monoclinic InGa2AlO6 (C2/c), (110) face | ML-PBEsol | ionization energy 7.0 eV
amorphous Ga66Hf34 oxide | ML-r2SCAN (remark: a learned potential made the glass) | εs 14
monoclinic RbPbVO4 (P21/m) | ML-HSE06 | estimated band gap Eg 4.6 eV
PdZn on top of InGaAs2(001) | ML-r2SCAN | interface energy 0.9 J m⁻²
Na4Cd3V3O12Cl (Cmmm) | ML-r2SCAN | shear modulus G 24 GPa
monoclinic TaBiI2Br2O2 (P21/c), T/K = 300 | ML-r2SCAN+rVV10 | lattice thermal conductivity without isotope scattering 1.4 W/mK
cubic Ga5Al8 (I-43m), (110) face | an ML model of the study of adsorption in HSE06 (starting from r2SCAN's structures) | fluorine adsorption energy calculated with the HSE06 hybrid functional -1.3 eV
orthorhombic La2Pd3Te5 (Cmc21), (010) face | ML-r2SCAN+rVV10 | surface energy 0.5 J m⁻²